Machine-learning estimates, not calculations

RuSi(110)–Pt₃Sn(111) interface | ML-r²SCAN+rVV10 (remark: this method has passed no lab check, and failed one on pairs that react) | work of separation (WoS): 3.17 J m-2
NiTe₂(0001) with a PtCoO₂(011̄2) overlayer | ML-r²SCAN+rVV10 | work of interfacial separation: 1.05 J m-2